Estimates for ideal, clean interfaces

{"formula": "TiAl(101) with a ThRh3(111) overlayer", "xc": "estimated r2SCAN+rVV10", "ideal work of separation (W_sep) [J/m^2]": 4.37}
{"formula": "NiAl(110) in contact with NaF(001)", "xc": "estimated r2SCAN+rVV10", "remark": "this method failed a lab check: a work of adhesion's change between two substrates", "separation work [J/m^2]": 0.45}
{"formula": "PbTe(110) with a Nb3S4(10-10) overlayer", "xc": "estimated r2SCAN+rVV10", "remark": "this method failed a lab check: work of separation", "ideal work of separation (W_sep) [J/m^2]": 1.21}
{"formula": "cubic GaN(110) with a CuAu(110) overlayer", "xc": "estimated r2SCAN+rVV10", "remark": "this method failed a lab check: work of separation", "ideal work of separation (W_sep) [J/m^2]": 1.77}
{"formula": "Nb3Al2C(110) with a Ni3Si(110) overlayer", "xc": "estimated r2SCAN+rVV10", "ideal work of separation (W_sep) [J/m^2]": 4.76}
{"formula": "W(110) in contact with NiGe(210)", "xc": "estimated r2SCAN+rVV10", "remark": "this method has passed no lab check, and failed one on pairs that react", "separation work [J/m^2]": 3.61}
{"formula": "CaZrO3(010) with a Ni3Sn4(001) overlayer", "xc": "estimated r2SCAN+rVV10", "remark": "this method failed a lab check: work of separation", "ideal work of separation (W_sep) [J/m^2]": 1.04}
{"formula": "ZrH2(112) with a Ho(10-11) overlayer", "xc": "estimated r2SCAN+rVV10", "ideal work of separation (W_sep) [J/m^2]": 2.39}
{"formula": "Fm-3m Cu(100) on Pnma Sr3SiO(010)", "xc": "estimated r2SCAN+rVV10", "remark": "this method failed a lab check: work of separation", "ideal work of separation (W_sep) [J/m^2]": 1.25}
{"formula": "NaHoS2(10-14) with a BaMoO4(001) overlayer", "xc": "estimated r2SCAN+rVV10", "ideal work of separation (W_sep) [J/m^2]": 0.78}
{"formula": "K2PtCl6(111) with an Al5C3N(0001) overlayer", "xc": "estimated r2SCAN+rVV10", "ideal work of separation (W_sep) [J/m^2]": 0.61}
{"formula": "P63/mmc Li3As(10-10) on I4/mmm Ca4As2O(101)", "xc": "estimated r2SCAN+rVV10", "ideal work of separation (W_sep) [J/m^2]": 1.03}
{"formula": "Y3Ge5(001) with a Tl(0001) overlayer", "xc": "estimated r2SCAN+rVV10", "ideal work of separation (W_sep) [J/m^2]": 0.99}
{"formula": "P6/mmm ThNi2(10-11) on Pm-3m LaCd(110)", "xc": "estimated r2SCAN+rVV10", "ideal work of separation (W_sep) [J/m^2]": 2.18}
{"formula": "TiB2(10-12) with a ScSi(010) overlayer", "xc": "estimated r2SCAN+rVV10", "ideal work of separation (W_sep) [J/m^2]": 2.61}
{"formula": "Fm-3m GeTe(100) on Fd-3m ZnAl2O4(100)", "xc": "estimated r2SCAN+rVV10", "ideal work of separation (W_sep) [J/m^2]": 1.13}
{"formula": "R-3m Bi2Te3(0001) on P63/mmc SrCuAs(0001)", "xc": "estimated r2SCAN+rVV10", "ideal work of separation (W_sep) [J/m^2]": 0.89}
{"formula": "Tm(10-10) with a Zr(10-11) overlayer", "xc": "estimated r2SCAN+rVV10", "ideal work of separation (W_sep) [J/m^2]": 2.75}
{"formula": "P63/mmc Zn(0001) on Pnma Sr2Sn(100)", "xc": "estimated r2SCAN+rVV10", "remark": "this method failed a lab check: work of separation", "ideal work of separation (W_sep) [J/m^2]": 1.08}
{"formula": "Cmcm ScSi(111) on I-42d CuGaSe2(103)", "xc": "estimated r2SCAN+rVV10", "remark": "this method failed a lab check: work of separation", "ideal work of separation (W_sep) [J/m^2]": 1.6}
{"formula": "La(001) in contact with RuSi(110)", "xc": "estimated r2SCAN+rVV10", "remark": "this method has passed no lab check, and failed one on pairs that react", "separation work [J/m^2]": 2.54}
{"formula": "Sr3SiO(100) with a FeNi(001) overlayer", "xc": "estimated r2SCAN+rVV10", "remark": "this method failed a lab check: work of separation", "ideal work of separation (W_sep) [J/m^2]": 1.31}
{"formula": "P6/mmm NdGa2(10-11) on P3121 BaZnO2(0001)", "xc": "estimated r2SCAN+rVV10", "remark": "this method failed a lab check: work of separation", "ideal work of separation (W_sep) [J/m^2]": 1.7}
{"formula": "BaO2(001) with a rhombohedral Ga2O3(01-12) overlayer", "xc": "estimated r2SCAN+rVV10", "ideal work of separation (W_sep) [J/m^2]": 0.71}
{"formula": "Pd3B(001) with a Pt(110) overlayer", "xc": "estimated r2SCAN+rVV10", "ideal work of separation (W_sep) [J/m^2]": 3.5}
{"formula": "PtCoO2(0001) with a PtGe(001) overlayer", "xc": "estimated r2SCAN+rVV10", "ideal work of separation (W_sep) [J/m^2]": 4.18}
{"formula": "CaMg2As2(10-11) with an AuZn(111) overlayer", "xc": "estimated r2SCAN+rVV10", "remark": "this method failed a lab check: work of separation", "ideal work of separation (W_sep) [J/m^2]": 1.36}
{"formula": "P-6m2 WN(0001) on P21/m ZrS3(001)", "xc": "estimated r2SCAN+rVV10", "remark": "this method failed a lab check: work of separation", "ideal work of separation (W_sep) [J/m^2]": 2.63}
{"formula": "PtSe2(0001) with a NbAu2(10-11) overlayer", "xc": "estimated r2SCAN+rVV10", "ideal work of separation (W_sep) [J/m^2]": 1.17}
{"formula": "Bi2Se3(0001) with a Bi2Ru2O7(111) overlayer", "xc": "estimated r2SCAN+rVV10", "remark": "this method failed a lab check: work of separation", "ideal work of separation (W_sep) [J/m^2]": 0.55}
{"formula": "Fd-3m LuRh2(111) on Pm-3m TmTl(100)", "xc": "estimated r2SCAN+rVV10", "ideal work of separation (W_sep) [J/m^2]": 3.87}
{"formula": "4H SiC(10-10) with a Ta2C(10-10) overlayer", "xc": "estimated r2SCAN+rVV10", "remark": "this method failed a lab check: work of separation", "ideal work of separation (W_sep) [J/m^2]": 5.12}